Machine-learning estimates (not simulated directly):

Calculations on silicon barium oxide glass (Ba/(Si+Ba) = 0.04) with ML-r2SCAN+rVV10 (remark: a learned potential made the glass) yield a density of 2.37 g/cm³. Calculations on V2Se3 (010) (P-1) with ML-DFT-r2SCAN yield a surface energy of 0.46 J/m². With ML-DFT-r2SCAN, we obtain for the Ga2AsSb(110)/Er3Si5 interface an interface energy of 0.05 J/m². Calculations on LiPdGaO4 (Imma) with ML-DFT-HSE06 yield a predicted band gap of 2.94 eV. With ML-r2SCAN+rVV10, we obtain for yttrium aluminum hafnium oxide glass (Al/(Y+Al+Hf) = 0.26, Hf/(Y+Al+Hf) = 0.16) (remark: a learned potential made the glass) a formation energy of -3.69 eV/atom. Calculations on the (120) surface of Li2(NH3)2Te (P21) with ML-DFT-r2SCAN yield a surface energy of 0.17 J/m². Calculations on Ge–Te–Se glass (45 at.% Ge, 29 at.% Te and 26 at.% Se) with ML-r2SCAN with HSE06's shift (remark: a learned potential made the glass; this method failed a lab check) yield a predicted Tauc gap of 0.58 eV. Calculations on SiBaSrON glass (26.1 at.% Si, 13.9 at.% Ba, 2.1 at.% Sr, 37.7 at.% O and 20.3 at.% N) with ML-r2SCAN with HSE06's shift (remark: a learned potential made the glass; this method failed a lab check) yield a predicted Tauc gap of 4.52 eV. Calculations on the (10-10) surface of Be19N12S (P63/mmc) with ML-DFT-r2SCAN yield an ionization potential of 5.00 eV. Calculations on AlHfON glass (31.5 at.% Al, 11.1 at.% Hf, 33.9 at.% O and 23.6 at.% N) with ML-r2SCAN+rVV10 (remark: a learned potential made the glass) yield a formation energy of -2.52 eV/atom. With ML-DFT-r2SCAN, we obtain for VIr on α-Ga2O3(0001) an interface energy of 1.22 J/m². Calculations on monolayer GaS on HfTe2 with ML-r2SCAN+rVV10 with HSE06 band edges (remark: this method failed a lab check) yield an electron barrier of 1.27 eV.